Estimates for ideal, clean interfaces

compound	functional	remark	work of separation W_sep [J/m²]
hexagonal NiSb (10-10) on a cubic HfW2 (110) substrate	ML-r2SCAN+rVV10	-	3.9
hexagonal ThIr5 (10-10) on an orthorhombic Ni2Si (100) substrate	ML-r2SCAN+rVV10	-	4.04
hexagonal NbSe2 (0001) on a hexagonal MnSb (10-10) substrate	ML-r2SCAN+rVV10	-	0.55
Fm-3m Co(111) on Pm-3m FeNi3(111)	ML-r2SCAN+rVV10	-	5.23
rhombohedral PdCoO2 (0001) on a trigonal BaMg2P2 (0001) substrate	ML-r2SCAN+rVV10	this method failed a lab check: work of separation	2.94
Al3Sc (111) on CoSi (110)	ML-r2SCAN+rVV10	this method has passed no lab check, and failed one on pairs that react	2.62
cubic Po (100) on a rhombohedral BaTiO3 (11-20) substrate	ML-r2SCAN+rVV10	this method failed a lab check: work of separation	0.52
hexagonal La (0001) on a tetragonal Nb5Ge3 (110) substrate	ML-r2SCAN+rVV10	-	2.89
P3121 IrGe4(0001) on P6322 Ni3N(0001)	ML-r2SCAN+rVV10	-	3.51
cubic HfN (100) on a monoclinic TaAs2 (20-1) substrate	ML-r2SCAN+rVV10	-	2.33
cubic RuS2 (100) on an orthorhombic CaTiO3 (010) substrate	ML-r2SCAN+rVV10	-	0.85
Co (0001) on Ru-terminated RuSi (111)	ML-r2SCAN+rVV10	this method has passed no lab check, and failed one on pairs that react	3.61
tetragonal Hf3Si2 (100) on a cubic Ta3Al2C (100) substrate	ML-r2SCAN+rVV10	-	5.12
P4/mmm K2PtCl4(111) on P63mc AlN(10-10)	ML-r2SCAN+rVV10	-	0.67
cubic Mo (100) on a cubic CoSi2 (110) substrate	ML-r2SCAN+rVV10	-	4.48
Pm-3m LaPb3(110) on I-42d CuInS2(110)	ML-r2SCAN+rVV10	this method failed a lab check: work of separation	1.21